Estimated by a model fitted to DFT

Pr₂O₃(0001) (P3̄m1) grown on SrCN₂(011̄2) (R3̄m) by estimated r2SCAN+rVV10 → ideal work of separation 0.93 J m⁻²
Rh(100) (Fm3̄m) grown on Pd₃B(001) (Pnma) by estimated r2SCAN+rVV10 → ideal work of separation 3.92 J m⁻²
Ni₃Si(100) (Pm3̄m) grown on GaP(100) (F4̄3m) by estimated r2SCAN+rVV10 (remark: this method failed a lab check: work of separation) → ideal work of separation 3.77 J m⁻²
Fe₂O₃(101̄1) (R3̄c) grown on Rb₂PtCl₆(100) (Fm3̄m) by estimated r2SCAN+rVV10 → ideal work of separation 0.29 J m⁻²
Ti₃AlN(110) (Pm3̄m) grown on Pd₄Se(100) (P4̄2₁c) by estimated r2SCAN+rVV10 → ideal work of separation 5.19 J m⁻²
Ni₃Sn₄(001) (C2/m) grown on Co₂B(110) (I4/mcm) by estimated r2SCAN+rVV10 → ideal work of separation 3.45 J m⁻²
MgB₂(101̄0) (P6/mmm) grown on NiO(100) (Fm3̄m) by estimated r2SCAN+rVV10 (remark: this method failed a lab check: work of separation) → ideal work of separation 2.59 J m⁻²
Ba₃SnO(100) (Pm3̄m) grown on Pd₂Ge(101̄0) (P6̄2m) by estimated r2SCAN+rVV10 → ideal work of separation 1.95 J m⁻²
Nb₃Al₂C(100) (P4₁32) grown on BaTe(100) (Fm3̄m) by estimated r2SCAN+rVV10 (remark: this method failed a lab check: work of separation) → ideal work of separation 1.42 J m⁻²
Cs₂TeBr₆(100) (Fm3̄m) grown on Ba₂ZrS₄(001) (I4/mmm) by estimated r2SCAN+rVV10 → ideal work of separation 0.16 J m⁻²
Pnma NiGe(101) on I41/a SrZnF4(112) by estimated r2SCAN+rVV10 (remark: this method failed a lab check: work of separation) → ideal work of separation 0.78 J m⁻²
Pd₂Ge(101̄0) (P6̄2m) grown on KBr(110) (Fm3̄m) by estimated r2SCAN+rVV10 (remark: this method failed a lab check: work of separation) → ideal work of separation 0.6 J m⁻²
TaP(001) (I4₁md) grown on AuSn₄(001) (Ccce) by estimated r2SCAN+rVV10 → ideal work of separation 2.83 J m⁻²
PtAl(111) (P2₁3) grown on Nb(110) (Im3̄m) by estimated r2SCAN+rVV10 → ideal work of separation 4.16 J m⁻²
Pt3Sn(111) on Ru-ended RuSi(111) (caesium chloride structure) by estimated r2SCAN+rVV10 (remark: this method has passed no lab check, and failed one on pairs that react) → ideal work of separation 3.1 J m⁻²
Fe₃O₄(110) (Fd3̄m) grown on AlO₂H(100) (Pnma) by estimated r2SCAN+rVV10 (remark: this method failed a lab check: work of separation) → ideal work of separation 1.72 J m⁻²
Zn₂SnO₄(001) (Imma) [spinel (100)] grown on TiO₂(110) (P4₂/mnm) by estimated r2SCAN+rVV10 → ideal work of separation 0.79 J m⁻²
Cmcm VB(111) on P42/mnm RuIn3(101) by estimated r2SCAN+rVV10 (remark: this method failed a lab check: work of separation) → ideal work of separation 2.77 J m⁻²
Fm-3m MgS(100) on Pm-3m K3AuO(100) by estimated r2SCAN+rVV10 → ideal work of separation 0.38 J m⁻²
RuSb₂(010) (Pnnm) grown on RuAs₂(101) (Pnnm) by estimated r2SCAN+rVV10 → ideal work of separation 1.97 J m⁻²
PtSn₂(110) (Fm3̄m) grown on W(110) (Im3̄m) by estimated r2SCAN+rVV10 → ideal work of separation 3.32 J m⁻²
film of Os(0001) on BaO-terminated BaSnO₃(001) by estimated r2SCAN+rVV10 (remark: this method failed a lab check: a work of adhesion's change between two substrates) → ideal work of separation 0.76 J m⁻²
Mo₃Si(110) (Pm3̄n) grown on ThRh₃(100) (Pm3̄m) by estimated r2SCAN+rVV10 → ideal work of separation 5.34 J m⁻²
Sn(110) (I4₁/amd) grown on Ni₃Se₂(101̄1) (R32) by estimated r2SCAN+rVV10 → ideal work of separation 1.21 J m⁻²